Estimated by a model fitted to DFT

α-Al2O3, interstitial H next to an extra, interstitial Li atom
functional: ML-HSE06
stabilization energy of the pair in H_i(-1) + Li_i(-1) → H_i–Li_i(-2): 0.26 eV

polar orthorhombic HfO2, complex of a missing Hf atom and an O atom at an interstitial site
functional: estimated HSE06
Fermi-level-dependent binding energy at the conduction band's bottom: -0.18 eV

diamond cubic Si (Fd-3m), vanadium (V, which isn't a vacancy) on Si's site next to a vacancy of Si
functional: ML-estimated hybrid DFT (HSE06)
association energy (positive means attraction) for vanadium_Si[0] + Va_Si[2−] -> (vanadium_Si–Va_Si)[2−]: 2.07 eV

monoclinic ZrO2, single Be interstitial paired with Ge at a site normally held by Zr at nearest-neighbour distance
functional: estimated HSE06
binding energy (positive if they attract) (Ge_Zr(-2) + Be_i(+2) → Ge_Zr–Be_i(0)): 1.85 eV

bulk 2H-WSe2, nearest-neighbor pair of interstitial O and C replacing a Se atom
functional: ML-estimated HSE06
fixed-charge binding energy (q = -1): 0.79 eV

hexagonal BN, C_B substitution paired with a Fe atom occupying a B site
functional: ML-estimated HSE06
stabilization energy of the pair in C_B(+1) + Fe_B(-1) → C_B–Fe_B(0): 1.71 eV

3C-SiC, interstitial H and S substituting for C on neighbouring sites
functional: ML-estimated HSE06
binding energy, neutral complex from neutral partners: 2.41 eV

wurtzite ZnO, B on the Zn site next to a Cu interstitial
functional: surrogate HSE06
binding energy with pair and constituents neutral: 0 eV

bixbyite In2O3, complex of Be at a site normally held by In and interstitial Cr at nearest-neighbour separation
functional: ML-HSE06
binding energy for E_F pinned at the host's own trapped hole's level: 0.98 eV

wurtzite GaN, complex of Sc in place of one Ga atom and Y replacing a Ga atom
functional: surrogate HSE06
pair binding energy at total charge 0: 0 eV

α-quartz SiO2, Be on Si's site next to Sn on Si's site
functional: ML-predicted HSE06
binding energy (positive if they attract) (Fermi level at mid-gap): 0.3 eV

beta-Ga2O3 (C2/m), Sb on Ga's site next to interstitial N
functional: estimated HSE06
binding energy (positive if they attract) (Sb_Ga(0) + N_i(-1) → Sb_Ga–N_i(-1)): 0.52 eV

ZrSiO4 (I41/amd), one La atom in place of a host Si atom next to an interstitial Co atom
functional: estimated HSE06
binding energy of the complex formed via La_Si(-1) + Co_i(+1) → La_Si–Co_i(0): 0.75 eV

HfZrO4 (Pc), complex of a single Fe atom replacing Hf and substitutional O on the Zr site at nearest-neighbour separation, an ordered alloy
functional: estimated HSE06
complex binding energy, Fe_Hf(-2) + O_Zr(-5) → Fe_Hf–O_Zr(-7): -0.6 eV

anatase TiO2 (I41/amd), complex of a boron atom occupying a titanium site and an iron atom at an interstitial site
functional: ML-estimated HSE06
complex binding energy, B_Ti(-1) + Fe_i(+1) → B_Ti–Fe_i(0): 0.83 eV

zinc-blende GaAs (F-43m), single Ga atom replacing As as a nearest neighbour of Re occupying one Ga site
functional: ML-HSE06
binding energy (positive if they attract) (between neutral defects): 1.86 eV

HfSiO4 (I41/amd), P on the Hf site paired with a Zn_Hf substitution
functional: surrogate HSE06
complex binding energy with E_F at mid-gap: 0.96 eV